Values estimated by a neural network (not calculations).

[ML-r2SCAN+rVV10] Al25.2Mg10.1La6.7O58 glass (remark: a learned potential made the glass): density = 3.78 g/cm³
[ML-r2SCAN] TcSr/a-SiO2 interface (remark: a learned potential made the glass; this method failed a lab check): effective work function = 2.91 eV